Predictions of a model fitted to DFT for materials that may not exist (not simulated directly)

Compound & Symmetry & Case & Functional & Remark & Formation energy with Fermi level in mid gap [eV] \\
\hline
HgPbP14 & Pnma & Pt on P's site, in the growth that favours it most & ML-r2SCAN with HSE06 band edges & further charges may be stable & 1.92 \\
monoclinic Sr3P14 & P21/c & interstitial Na atom (Na(i)), under the most favorable growth conditions for the defect & ML-r2SCAN with HSE06 band edges & further charges may be stable & 0.79 \\